RaSi₆ON₈ in C2/m, #12
functional: ML-r²SCAN
elastic constant (C66): 99.6 GPa

YSc₂Au₄Zn in R-3m, #166
functional: ML-r²SCAN
sunlight absorbed by an opaque piece: 35.5 %

Gd(SO₃)F in P-1, #2
functional: ML-r²SCAN
distance to the next conduction band of its spin: 0.02 eV

Ag2Ga2TeSe3 in C2
functional: ML-r²SCAN
elastic constant (C12): 47 GPa

Mg₂IrAg in Pmma, #51
functional: ML-r²SCAN
unscreened plasma energy of free electrons: 5.73 eV

Hf₃Ni₄Sn₄ in I-43m, #217
functional: ML-r²SCAN
bulk over shear modulus: 2.33

Ba₂In₂Sn₅ in P4/mmm, #123
functional: ML-r²SCAN
lowest plasmon: 11.4 eV

Fr₂PdCl₆ in Fm-3m, #225
functional: ML-r2SCAN+rVV10
predicted least direct gap: 1.60 eV

K₂MnU₃O₁₂ in R-3m, #166
functional: ML-HSE06
predicted least direct gap: 3.17 eV

RhHfIn₂ in P4/mmm, #123
functional: ML-r²SCAN
interband ε2 (1 eV): 26.3

Hf₅Co₄Ru in P4/mmm, #123
functional: ML-r²SCAN
Young's modulus: 222 GPa

SnV₂O₇ in Pna2₁, #33
functional: ML-r2SCAN+U
density: 3.37 g/cm³

SrCaZn₂Sn₂ in P-3m1, #164
functional: ML-r²SCAN
wavelength (dip in reflectance): 400 nm

Sr₄K₃O₉ in P321, #150
functional: ML-r2SCAN+U and HSE06
strongest infrared line's intensity: 1083 km/mol

Th15GaO32 in P1
functional: ML-r2SCAN+U and HSE06
strongest infrared line: 255 cm-1

PrGaTeO₆ in P-31c, #163
functional: ML-r²SCAN
hole polaron mass: 12.0 m_e

La₁₂SiSnAu₅Se₅ in C2/m, #12
functional: ML-r2SCAN+rVV10
states at the Fermi level: 0.645 per eV per atom

CsNa₂LaBr₆ in R3, #146
functional: ML-r2SCAN+rVV10 shifted to the HSE06 gap
onset of direct absorption at 10 per μm: 5.93 eV

YAl₂Au₄Zn in R-3m, #166
functional: ML-r²SCAN
reflectance (550 nm): 62.2 %

Cr₂Mo₂SeO₁₂ in R-3, #148
functional: ML-r2SCAN+U shifted to the HSE06 gap
refractive index at 589 nm (along c): 2.11

MgIrSi in P4/nmm
functional: ML-r²SCAN
rms Fermi velocity: 6.10 ×10⁵ m/s

La₄GaO₂Si in P2/m, #10
functional: ML-r2SCAN+rVV10
resistivity times mean free path along best axis: 23.7 ×10⁻¹⁶ Ω m²

Li₃YHfVZn₃ in P6/mmm, #191
functional: ML-r²SCAN
spin polarisation at Fermi level: -2 %

LuAg₄Si₃ in P4/mmm, #123
functional: ML-r²SCAN
elastic constant (C44): 44.3 GPa